Estimates from a network trained on simulations for known or invented materials (not simulated directly).

ML-r2SCAN with HSE06 band edges run on Zn2GeSiP4 (I-4), Mn on Zn's site, in the growth that favours it most (remark: further charges may be stable) finished: ΔHf (EF = E_VBM + Eg/2) = 0.3 eV
an ML model of the study of a defect (r2SCAN, against HSE06's band edges) run on stannic oxide (SnO2) (P42/mnm, No. 136), interstitial hydrogen (H(i)) (remark: further charges may be stable) finished: formation energy of the defect with the Fermi level at mid-gap, under growth conditions that favour it = -0.5 eV
ML-r2SCAN+rVV10 with HSE06 band edges run on Sr3AlP3 (Cmce, No. 64), gold-on-phosphorus substitution (Au(P)), at the defect's most favorable μ limit (remark: further charges may be stable) finished: ΔHf (EF = E_VBM + Eg/2) = 1.0 eV
an ML model of the study of a defect (r2SCAN, against HSE06's band edges) run on YSc3O6 (P21/m, No. 11), interstitial lithium (Li(i)) (remark: further charges may be stable) finished: formation energy of the defect with the Fermi level at mid-gap, under growth conditions that favour it = -1.2 eV
ML-r2SCAN+rVV10 with HSE06 band edges run on Ca5Ga2Sb6 (Pbam, No. 55), manganese-on-antimony substitution (Mn(Sb)), at the defect's most favorable μ limit (remark: further charges may be stable) finished: ΔHf (EF = E_VBM + Eg/2) = 1.2 eV
ML-r2SCAN with HSE06 band edges run on SrNiO2 (Cmcm, No. 63), nickel self-interstitial (Ni(i)), at the defect's most favorable μ limit (remark: further charges may be stable) finished: ΔHf (EF = E_VBM + Eg/2) = 2.9 eV
ML-r2SCAN with HSE06 band edges run on NaZnP (P4/nmm, No. 129), silicon-on-phosphorus substitution (Si(P)), at the defect's most favorable μ limit (remark: further charges may be stable) finished: ΔHf (EF = E_VBM + Eg/2) = 0.8 eV
ML-r2SCAN with HSE06 band edges run on ZnEr2S4 (Fd-3m, No. 227), vacant zinc site (Va(Zn)), at the defect's most favorable μ limit (remark: further charges may be stable) finished: ΔHf (EF = E_VBM + Eg/2) = 1.7 eV
ML-r2SCAN+rVV10 with HSE06 band edges run on ordered Mg0.5Zn0.5Te (I-42d, No. 122), aluminum-on-magnesium substitution (Al(Mg)), at the defect's most favorable μ limit (remark: further charges may be stable) finished: ΔHf (EF = E_VBM + Eg/2) = 0.2 eV
ML-r2SCAN with HSE06 band edges run on Mg3V2O8 (R-3m), N on O's site, in the growth that favours it most (remark: further charges may be stable) finished: ΔHf (EF = E_VBM + Eg/2) = 3.4 eV
ML-r2SCAN+rVV10 with HSE06 band edges run on La3CuSnSe7 (P63), Hf on La's site, in the growth that favours it most (remark: further charges may be stable) finished: ΔHf (EF = E_VBM + Eg/2) = 1.4 eV
ML-r2SCAN with HSE06 band edges run on SrSi7N10 (Pc, No. 7), terbium-on-strontium substitution (Tb(Sr)), at the defect's most favorable μ limit (remark: further charges may be stable) finished: ΔHf (EF = E_VBM + Eg/2) = 1.4 eV
ML-r2SCAN+rVV10 with HSE06 band edges run on AlAsS4 (I-4), S vacancy, in the growth that favours it most (remark: further charges may be stable) finished: ΔHf (EF = E_VBM + Eg/2) = 1.3 eV
ML-r2SCAN with HSE06 band edges run on ordered MgSe0.5S0.5 (Pnma, No. 62), phosphorus-on-sulfur substitution (P(S)), at the defect's most favorable μ limit (remark: further charges may be stable) finished: ΔHf (EF = E_VBM + Eg/2) = 1.0 eV
ML-r2SCAN+rVV10 with HSE06 band edges run on Bi2O2(SeO3) (Aem2), Sn on Bi's site, in the growth that favours it most (remark: further charges may be stable) finished: ΔHf (EF = E_VBM + Eg/2) = 1.5 eV